Crystal  Symmetry  System  Functional  Remark  Result
InxGa1−xAs (x = 0.75)/In0.375Al0.625As0.6875Sb0.3125 heterojunction on GaAs(001)  -  -  ML-HSE06+SOC  this method failed a lab check  valence band offset (In0.75Ga0.25As relative to In0.375Al0.625As0.6875Sb0.3125) -0.11 eV
GaF3 (gallium fluoride)  Cmcm  S_F center  ML-HSE06  further charges may be stable  ε(0/−) − E_v 5.74 eV
As2S5 (arsenic pentasulfide)  I4/m  -  ML-r2SCAN+rVV10  -  electron effective mass 0.96 mₑ
face-centered cubic rhodium  -  dilute limit of Sc doping  ML-r2SCAN  -  impurity solution energy relative to its pure element -2.36 eV
Al10Te6As3P3  Cmm2  -  ML-r2SCANh  -  high-frequency dielectric constant 7.46
SrZrO3/SrSnO3 on BaHf0.75Ge0.25O3(001)  -  -  an ML model of a dielectric-dependent hybrid+SOC  this method failed a lab check  conduction band offset (SrSnO3 relative to SrZrO3) -1.98 eV
SnBi8Se  I4  -  ML-r2SCAN+rVV10  -  shear elastic modulus 17.6 GPa
SrTi4O8  P-1  neutral V_O center, O-rich  ML-r2SCAN+U  -  E_f 6.02 eV